Estimates, from a fitted model

ML-estimated band gap [eV]
As₄In₂O₁₆Sr₃ 3.76
tetragonal LiY₀.₅₄Lu₀.₄₆F₄ (I4₁/a, No. 88) 10.93
AgAs₄Se₈Tl₃ 1.33
Zn₀.₆Be₀.₄O 4.63
CeIP 1.46
K₆Ta₁.₇V₂.₃S₂₅ 1.68
PSI 2.31
orthorhombic RbLiBr₁.₆I₀.₄ (Cmcm, No. 63) 5.91